## a-SiO2/(In,Ag)O_x/a-HfO2 (In:Ag = 75:25 in the interlayer)
ML-r²SCAN results
remark: a learned potential made the glass; this method failed a lab check; the HfO2 is largely crystalline
ΔV_T: -0.479 V